A fitted model's guesses for possibly hypothetical materials.

We ran ML-r2SCAN on the Zn2ScTaO6 (10-1) surface in P21/m (from the bulk band edges) and found that its ionization potential is 6.54 eV.
We ran ML-r2SCAN on a neutral O vacancy in CaO2 in I4/mmm (O-rich) and found that its E_form is 0.49 eV.
We ran an ML model of a dielectric-dependent hybrid+SOC on β-Al1.25In0.5Ga0.25O3/β-(AlxGa1−x)2O3 (x = 0.75), coherently strained to (001)-oriented β-Al2O3 (remark: this method failed a lab check) and found that its ΔE_v (first layer relative to the second layer) is 0.38 eV.
When the RbScO2 (10-14) surface in R-3m (from the bulk band edges) is calculated with ML-r2SCAN, the ionization potential is 3.77 eV.
We ran ML-r2SCAN+U on NiCO3 (nickelous carbonate) in Pna21 and found that its predicted energy band gap is 3.82 eV.
We ran ML-r2SCAN on BiGeTeO6 in P-31c and found that its plasma frequency ω_p is 2.26 eV.
We ran ML-r2SCAN on the Hg2NpO4 (213) surface in P-1 (from the bulk band edges) and found that its ionization potential is 6.26 eV.
We ran ML-r2SCAN on the Fe4Cu3 (0001) surface in P63/mcm and found that its surface energy σ is 1.89 J m-2.
When amorphous As27Sb18Si10Te41Se4 is calculated with ML-r2SCAN+D3 (remark: a learned potential made the glass), the formation energy is 0.04 eV atom⁻¹.
We ran ML-r2SCAN+rVV10 on the Rb3PO3S (11-20) surface in R3c and found that its surface energy σ is 0.34 J m-2.
When GaCuSnTeSe3 in P2 is calculated with ML-r2SCANh, the ε_∞ is 9.0.
When a-Zn–Ga–Sn–O (21.7 at.% Zn, 17.4 at.% Ga, 4.3 at.% Sn and 56.5 at.% O) is calculated with ML-r2SCAN+rVV10 (remark: a learned potential made the glass), the dens. is 5.56 g/cc.
We ran ML-r2SCAN on amorphous NiZrMoSi alloy (atomic ratio Ni:Zr:Mo:Si = 45:32:13:10) (remark: a learned potential made the glass) and found that its dens. is 7.75 g/cc.
When Rb2MnTe2Se6 in C2/m is calculated with ML-r2SCAN+rVV10, the formation enthalpy is -0.61 eV atom⁻¹.
We ran ML-r2SCAN on the interface between MoIr3 and CdS(10-10) and found that its areal energy density of the interface is 1.65 J m-2.
When ZnP7Br10 in P21/c is calculated with ML-evGW0, the predicted energy band gap is 3.85 eV.
We ran ML-LDA on Y7PS5 in Cmcm and found that its formation enthalpy is -2.06 eV atom⁻¹.
We ran ML-r2SCAN with HSE06's shift on a-Ta–Si–Te–O (22.5 at.% Ta, 5.6 at.% Si, 1.5 at.% Te and 70.4 at.% O) (remark: a learned potential made the glass; this method failed a lab check) and found that its predicted band gap energy by the Tauc method is 4.70 eV.
When the (011) surface of Hf2ZrAlN in Cmcm is calculated with ML-r2SCAN, the WF is 3.72 eV.
When double-layer BiSbTe3 is calculated with ML-r2SCAN+rVV10 (remark: this method failed a lab check), the interlayer separation energy is 0.308 J m-2.
When CoAl(110) on Sr-ended SrHfO3(101) (orthorhombic perovskite structure) is calculated with ML-r2SCAN+rVV10 with HSE06 band edges, the Schottky barrier Φ_n is 2.28 eV.
We ran ML-r2SCAN with HSE06 band edges on phosphorus at the nitrogen position (PN) in Zn2GaO2N in Cmc21 (remark: further charges may be stable) and found that its trap level E_t − E_v (1+/0) is 0.88 eV.
When a TaN(100) contact to 1L Sb2Te3 is calculated with ML-r2SCAN+rVV10 with HSE06 band edges (remark: this method failed a lab check), the Schottky barrier Φ_n is -0.36 eV.
We ran an ML model of the study of a defect (r2SCAN, against HSE06's band edges) on tin at the phosphorus position (SnP) in BeSiB2P4 in I-4 (remark: further charges may be stable) and found that its formation energy of the defect with the Fermi level at mid-gap, under growth conditions that favour it is 2.69 eV.
When PbS(111) covered by Ru(0001) is calculated with ML-r2SCAN+rVV10 with HSE06 band edges (remark: this method failed a lab check), the Schottky barrier Φ_n is -0.21 eV.
We ran ML-r2SCAN with HSE06 band edges on the interface between Ru2B3 and BAs(001) (remark: this method failed a lab check) and found that its Schottky barrier Φ_n is 1.32 eV.
When F-43m AgI(111)B on Fm-3m Rb2TeCl6(111) is calculated with ML-r2SCAN+rVV10 with HSE06 band edges, the ΔE_v (film relative to the substrate) is 1.31 eV.
We ran ML-r2SCAN on a-Al–Si–B–O–N (31.3 at.% Al, 6.4 at.% Si, 5.1 at.% B, 36.6 at.% O and 20.6 at.% N) (remark: a learned potential made the glass) and found that its static k value is 8.3.
We ran ML-r2SCAN with HSE06's shift on amorphous Hf79Sr13Si8 oxide (remark: a learned potential made the glass; this method failed a lab check) and found that its predicted band gap energy by the Tauc method is 5.60 eV.
We ran ML-r2SCAN on Zr3Cu3In2Al in Amm2 and found that its predicted energy band gap is 0.00 eV.
When Sc at infinite dilution in B (elemental boron) in Im-3m is calculated with ML-r2SCAN, the solution energy E_sol (elemental solute reference) is -0.73 eV.
We ran ML-r2SCAN on AlCd on amorphous ZrO2 (remark: a learned potential made the glass; this method failed a lab check) and found that its Φ_m,eff is 3.63 eV.